amorphous As₀.₃Sb₀.₁₄Te₀.₃Se₀.₂₆ | ML-r²SCAN+rVV10 (remark: a learned potential made the glass) | E_form 0.0 eV atom⁻¹
amorphous Co₀.₈W₀.₁₃P₀.₀₇ | ML-r2SCAN (remark: a learned potential made the glass) | density 10.6 g/cm3